Estimates from a network trained on simulations for possibly hypothetical materials

| crystal | space group | functional | result |
|---|---|---|---|
| Gd2BaK2B2O8 | P1 | ML-hybrid DFT (HSE06) | electronic dielectric constant 3.10 |
| Ba3SrTa2O9 | P-3m1 | ML-hybrid DFT (HSE06) | electronic dielectric constant 3.85 |
| GeW2Se4S | P1 | ML-DFT (r2SCAN) | conduction-band effective mass 0.55 m_e |
| YF3(001) covered by CuZn(110) | - | ML-r²SCAN+rVV10 with HSE06 band edges | n-SBH 4.30 eV |